Surrogate-model predictions

ML-r²SCAN+rVV10 run on CaAg(010)/Zn(0001) finished: work of separation per unit area = 1.54 J/m²
ML-r²SCAN+rVV10 run on YGe3(010)/SiC(110) [F-43m] (remark: this method failed a lab check: work of separation) finished: work of separation per unit area = 2.79 J/m²
ML-r²SCAN+rVV10 run on Fd-3m TiW(110) [bcc (110)] on F-43m InAs(100) (remark: this method failed a lab check: work of separation) finished: work of separation per unit area = 2.75 J/m²
ML-r²SCAN+rVV10 run on I4/m Ta4N5(001) on Pm-3n V3Sn(100) finished: work of separation per unit area = 3.3 J/m²
ML-r²SCAN+rVV10 run on ZrB2(10-11)/bcc W(110) finished: work of separation per unit area = 4.76 J/m²
ML-r²SCAN+rVV10 run on P-421m BaTe3(001) on Fm-3m NaCl(100) finished: work of separation per unit area = 0.17 J/m²
ML-r²SCAN+rVV10 run on Al3Sc(111) on V-ended V3Si(111) (A15 structure) (remark: this method has passed no lab check, and failed one on pairs that react) finished: interface separation energy = 3.2 J/m²
ML-r²SCAN+rVV10 run on Sr(0001)/CaGeN2(001) (remark: this method failed a lab check: work of separation) finished: work of separation per unit area = 1.89 J/m²
ML-r²SCAN+rVV10 run on YZn(110)/TaC(100) finished: work of separation per unit area = 2.38 J/m²
ML-r²SCAN+rVV10 run on Ni2In3(10-10)/BeO(10-10) (remark: this method failed a lab check: work of separation) finished: work of separation per unit area = 1.08 J/m²
ML-r²SCAN+rVV10 run on Cd(0001)/Al-ended Ti3AlC2(0001) interface (remark: this method has passed no lab check, and failed one on pairs that react) finished: interface separation energy = 1.5 J/m²
ML-r²SCAN+rVV10 run on Fm-3m Rb2S(110) on R-3c NdAlO3(01-12) finished: work of separation per unit area = 1.03 J/m²
ML-r²SCAN+rVV10 run on I4/mmm In(110) on Fm-3m InTe(100) finished: work of separation per unit area = 0.66 J/m²
ML-r²SCAN+rVV10 run on Fe3Al(100)/Na(100) finished: work of separation per unit area = 1.13 J/m²
ML-r²SCAN+rVV10 run on P63/mmc Ta2AlC(0001) on Pmn21 WTe2(001) finished: work of separation per unit area = 1.7 J/m²
ML-r²SCAN+rVV10 run on HoRh(110)/Sn(110) finished: work of separation per unit area = 2.24 J/m²
ML-r²SCAN+rVV10 run on Bi(01-12)/Ta5Si3(110) finished: work of separation per unit area = 2.45 J/m²
ML-r²SCAN+rVV10 run on TiSe2(0001)/Nb3Ge(100) finished: work of separation per unit area = 2.07 J/m²
ML-r²SCAN+rVV10 run on BaNiO3(10-10)/SrSb2O6(11-20) finished: work of separation per unit area = 0.7 J/m²
ML-r²SCAN+rVV10 run on LiCl(100)/Y3TaO7(010) finished: work of separation per unit area = 0.7 J/m²
ML-r²SCAN+rVV10 run on Pm-3m HoRh(110) on Pm-3m KZnF3(110) (remark: this method failed a lab check: work of separation) finished: work of separation per unit area = 1.7 J/m²
ML-r²SCAN+rVV10 run on Ia-3 Dy2O3(110) on F-43m CuCl(110) finished: work of separation per unit area = 1.11 J/m²
ML-r²SCAN+rVV10 run on VN(100)/PtSb(10-11) finished: work of separation per unit area = 1.43 J/m²
ML-r²SCAN+rVV10 run on P63/mmc Sm(0001) on P63/mcm Sc5Ge3(10-11) finished: work of separation per unit area = 2.2 J/m²
ML-r²SCAN+rVV10 run on P4/nmm HfSiS(001) on Cmcm ZrSi2(010) finished: work of separation per unit area = 2.4 J/m²
ML-r²SCAN+rVV10 run on TaB2(10-11)/SeO2(100) (remark: this method failed a lab check: work of separation) finished: work of separation per unit area = 0.84 J/m²
ML-r²SCAN+rVV10 run on Pnma SrHfO3(001) on P42/mnm SnO2(100) finished: work of separation per unit area = 2.43 J/m²
ML-r²SCAN+rVV10 run on BaSiF6(10-10)/BeS(100) finished: work of separation per unit area = 0.57 J/m²
ML-r²SCAN+rVV10 run on Co2AlSi2(01-11)/NdPt2(110) finished: work of separation per unit area = 3.09 J/m²
ML-r²SCAN+rVV10 run on I4/mcm Zr2Ni(110) on Fm-3m PbSe(100) (remark: this method failed a lab check: work of separation) finished: work of separation per unit area = 2.33 J/m²
ML-r²SCAN+rVV10 run on Nb5Ge3(110)/V2C(110) finished: work of separation per unit area = 4.77 J/m²
ML-r²SCAN+rVV10 run on TbZn(110)/KTaO3(110) (remark: this method failed a lab check: work of separation) finished: work of separation per unit area = 1.71 J/m²